Output of a DFT surrogate for materials that may not exist (not first-principles results)

monolayer α-In2Se3 (octahedral In down) on a HfN(100) electrode; ML-r2SCAN+rVV10; unrelaxed separation energy per unit area 2.49 J/m^2
TaRu3 (Pnma), neutral Ta vacancy, Ta-rich; ML-r2SCAN; formation energy 3.88 eV
Ga2S3 (Cc); ML-HSE06, on the structure from r2SCAN; HSE06 electronic dielectric constant 5.27
LaSe2 (P21/c), substitutional oxygen on the selenium site (O_Se), growth conditions most conducive to defect formation; ML-r2SCAN+rVV10 with HSE06 band edges (remark: further charges may be stable); formation energy ΔE_f with the Fermi level at the center of the bandgap 1.54 eV
Dy2O3 (P3m1); ML-r2SCAN; modulus of rigidity 56 GPa
Amm2 BaTiO3(010) on F-43m CdSe(110); ML-r2SCAN+rVV10 with HSE06 band edges; valence-band edge of BaTiO3 above that of CdSe -1.77 eV
Ni8Pt2Sn (001) (C2/m); ML-r2SCAN; surface energy 1.71 J/m^2
GaSb0.25As0.75/GaP0.25As0.75 heterojunction (substrate: In0.125Ga0.875As(001)); ML-HSE06+SOC (remark: this method failed a lab check); conduction-band edge of GaAs0.75P0.25 above that of GaAs0.75Sb0.25 0.10 eV
ThNiMn (Pmma), neutral nickel-site vacancy (V_Ni), in the nickel-rich limit; ML-r2SCAN; formation energy 1.42 eV
CuCd2InS4 (I-42m), neutral indium-site vacancy (V_In), in the indium-rich limit; ML-r2SCAN; formation energy 4.02 eV
Sr2HfSe4 (Pbam); ML-r2SCAN; bulk modulus 49.0 GPa
BaSnO3 (100) (I4/mcm); an ML model of the study of adsorption in HSE06 (starting from r2SCAN's structures); E_ads of OH (HSE06) 1.04 eV
amorphous Sb35Ga18Te47; ML-r2SCAN+rVV10 (remark: a learned potential made the glass); material density 5.70 g/cm^3
Zr3Pd4Bi4 (I-42m); ML-r2SCAN; hole effective mass m_p* 0.57 m₀
Ga3Ti on amorphous SiO2; ML-r2SCAN (remark: a learned potential made the glass; this method failed a lab check); effective gate work function φ_m,eff 4.32 eV
AsSF3 (P-1); ML-r2SCAN+rVV10 (remark: without LO-TO splitting); highest-frequency Γ mode without LO–TO splitting 743 1/cm
ZrSe2(0001) (P-3m1) covered by Bi2Ru2O7(111) (Fd-3m); ML-r2SCAN+rVV10 (remark: this method failed a lab check); W_sep 0.70 J/m^2
AgHg2BS4 (I-42m); ML-HSE06 with spin-orbit coupling where it matters, over all directions; CBM effective mass 0.161 m₀
Li4GeRuO6 (C2); ML-r2SCAN; hole effective mass m_p* 4.3 m₀
RbErO2(0001) (R-3m) covered by YGe3(010) (Cmcm); ML-r2SCAN+rVV10 with HSE06 band edges (remark: this method failed a lab check; 4f levels left out); φ_Bn 4.43 eV
ZrGe2 on AlGaN2(10-10); ML-r2SCAN with HSE06 band edges (remark: this method failed a lab check); φ_Bn 1.57 eV
Rb2Tl2PdO6 (Amm2); ML-r2SCAN; modulus of rigidity 27.1 GPa
KAsF6 (P42/mcm); ML-HSE06; high-frequency dielectric constant 1.86
crystalline Zr3Mo gate electrode on a-Al2O3, with 4.5 O/nm² at the interface; ML-r2SCAN (remark: a learned potential made the glass; this method failed a lab check); effective gate work function φ_m,eff 3.54 eV